Estimates from a network trained on simulations (not simulated directly).

We ran ML-r2SCAN with HSE06 band edges on the ZrVSi/Si(100) interface (remark: this method failed a lab check) and found that its Schottky barrier height for electrons is 0.3 eV.